Estimated by a model fitted to DFT

surrogate HSE06 run on Ge-I, Bi at a Ge site next to a Cl atom at an interstitial site finished: binding energy (positive if they attract) (Bi_Ge(+1) + Cl_i(0) + e⁻ → Bi_Ge–Cl_i(0)) = 0.41 eV
surrogate HSE06 run on wurtzite AlN, nearest-neighbor pair of Sn replacing an Al atom and Ga substituting for N finished: binding energy for all-neutral constituents = 2.64 eV
ML-estimated HSE06 run on c-Si, interstitial Na next to interstitial Ni finished: binding energy when E_F lies at the conduction band's bottom = 0.06 eV
ML-HSE06 run on 4H-SiC, In on C's site next to Pt on C's site finished: binding energy associated with In_C(-1) + Pt_C(0) → In_C–Pt_C(-1) = 0.69 eV
ML-HSE06 run on InGaZnO4 in P2/m, strontium substituting for indium beside a Hf_In substitution, an ordered alloy finished: binding energy of the neutral pair = 3.01 eV
estimated HSE06 run on anatase (TiO2), single Si atom replacing O with the Cu_Ti substitutional defect as its nearest neighbour finished: energy released by the reaction Cu_Ti(-3) + Si_O(0) → Cu_Ti–Si_O(-3) = 1.05 eV
estimated HSE06 run on zinc-blende InP, 1NN complex of the As_In substitutional defect with Mg at a site normally held by In finished: binding energy (positive if they attract) (Fermi level at the conduction band's bottom) = 0.12 eV
ML-estimated HSE06 run on wurtzite GaN, Mg on Ga's site next to interstitial K finished: binding energy (positive if they attract) (between neutral defects) = 3.74 eV